Calculated results with some random noise added

Within approximate HSE06, the N_Se-V_Se pair in zinc-blende ZnSe is found to have a transition level for +1/-1 relative to the VBM of 1.36 eV.
Within approximate r2SCAN, vanadium migration by the interstitial mechanism in SnO2 [P42/mnm] (rutile, charge +3, unpaired electrons: 2) is found to have an energy barrier for migration along [0 0 1] of 0.41 eV.
C on N's site next to interstitial F in wurtzite GaN [P63mc] was studied in approximate HSE06 (remark: C_N–F_i(+1) can rearrange into a lower defect; the host may rearrange around C_N–F_i(+1); C_N–F_i can rearrange into a lower defect; F_i can rearrange into a lower defect), where its pair binding energy (C_N(0) + F_i(+1) → C_N–F_i(+1)) equals 2.33 eV.
Sn interstitial in the +2 charge state in Y3Al5O12 [Ia-3d] (garnet) was studied in approximate HSE06, where its migration barrier (in all three dimensions) equals 0.75 eV.
Within approximate HSE06, the La_Hf substitutional defect paired with one P atom in place of a host Si atom at nearest-neighbour distance in hafnon, HfSiO4 is found to have a location of ε(0/-2) above the valence band edge of 5.88 eV.
The 1NN complex of one Be atom in place of a host Ga atom with F at a site normally held by O in β-Ga2O3 [C2/m] was studied in approximate HSE06, where its binding energy (positive if they attract) (Be_Ga(-1) + F_O(+1) → Be_Ga–F_O(0)) equals 0.97 eV.
Within approximate HSE06, N on C's site next to N on C's site in 4H-SiC is found to have a binding energy in the neutral charge state of -0.08 eV.
Within approximate r2SCAN, migration of interstitial Na in HfZrO4 [Pc] (ordered ferroelectric, charge +1) is found to have a rate-limiting migration barrier (along [1 0 0]) of 2.14 eV.
Within approximate HSE06, a N_O substitution beside a Hf_Al substitution in θ-Al2O3 (remark: the host may rearrange around Hf_Al–N_O(+3)) is found to have a CBM-referenced depth of ε(+3/+2) of 6.75 eV.
Within approximate HSE06, B interstitial, q = -1 in zinc-blende GaP is found to have a migration energy (in all three dimensions) of 1.16 eV.
Sc on Hf's site next to Si on Hf's site in monoclinic HfO2 [P21/c] was studied in approximate HSE06 (remark: some electrons of Sc_Hf–Si_Hf(-3) may be the host's own), where its (-2/-3) level measured from the valence band maximum equals 4.96 eV.
Within approximate HSE06, As on interstitial sites in charge state +3 in Y2O3 [Ia-3] (bixbyite) is found to have a kinetic barrier to long-range diffusion (in all three dimensions) of 2.36 eV.
Potassium migration by the interstitial mechanism in GeO2 [P3121] (α-quartz, charge +1) was studied in approximate HSE06, where its rate-limiting migration barrier (along [0 0 1]) equals 0.32 eV.
The Cl_Te substitutional defect with the N_Te substitutional defect as its nearest neighbour in ZnTe [F-43m] was studied in approximate HSE06, where its binding energy of the neutral pair equals 2.57 eV.
A complex of a vacancy left by a missing O atom and the Ca_La substitutional defect at nearest-neighbour separation in rhombohedral LaAlO3 was studied in approximate HSE06, where its binding energy (positive if they attract) (Fermi level at the valence band's top) equals 0.16 eV.
Within approximate r2SCAN, interstitial nitrogen diffusion in ZrSiO4 [I41/amd] (zircon-type, charge +3) is found to have a diffusion barrier (in all three dimensions) of 2.65 eV.
Within approximate HSE06, the V_O-V_Si pair in orthorhombic Si2N2O (remark: v_O–v_Si(-3) may not be converged; v_O–v_Si(-4) may not be converged) is found to have a -3/-4 thermodynamic level (from VBM) of 5.02 eV.
In at a Si site next to Zn on the Si site in diamond cubic Si was studied in approximate HSE06, where its binding energy (positive if they attract) (In_Si(-1) + Zn_Si(0) → In_Si–Zn_Si(-1)) equals 1.27 eV.
The Si_In-Si_In pair in CuAu-I ordered InGaAs2 [P-4m2] (an ordered alloy) was studied in approximate HSE06, where its pair binding energy (Si_In(+1) + Si_In(+1) → Si_In–Si_In(+2)) equals -0.42 eV.
The Sn-on-Ga substitution paired with N substituting for As at nearest-neighbour distance in zinc-blende GaAs was studied in approximate HSE06, where its energy lowering upon pairing, N_As(0) + Sn_Ga(+1) + 2 e⁻ → N_As–Sn_Ga(-1) equals 0.33 eV.
Within approximate HSE06, a complex of C replacing a N atom and substitutional O on the N sublattice in β-Si3N4 is found to have a transition level below conduction band (+1/0) of 4.82 eV.
Within approximate HSE06, an In vacancy beside Mg substituting for In in zinc-blende InP [F-43m] (remark: Mg_In–v_In(0) can rearrange into a lower defect; the host may rearrange around Mg_In–v_In(0); Mg_In–v_In can rearrange into a lower defect; v_In can rearrange into a lower defect) is found to have a binding energy when E_F lies at mid-gap of 1.22 eV.
Within approximate HSE06, the first-neighbour pair formed by one Ca atom in place of a host Al atom and S on the N sublattice in 2H-AlN is found to have a binding energy (positive if they attract) (Ca_Al(0) + S_N(+1) → Ca_Al–S_N(+1)) of 0.48 eV.
Within approximate HSE06, a Sr_Zr substitution beside Ge substituting for Zr in monoclinic ZrO2 is found to have a binding energy of the -4 complex of -0.69 eV.